Formula & Space group & Case & Functional & Result \\
\hline
HfTi2Sn3La2O9N2 & P3 & - & ML-HSE06 & predicted energy gap 2.18 eV \\
Mg3Se2(BSe3) & Pbam & (101) surface & ML-r2SCAN & specific surface energy 0.33 J/m² \\
Li3Y3SnF16 & P-4 & carriers: electrons & ML-HSE06 with spin-orbit coupling where it matters & effective mass of electrons 1.11 m_e \\
La3BiS2(11-20) slab & P-3m1 & - & ML-r2SCAN+rVV10 & workfunction 2.85 eV \\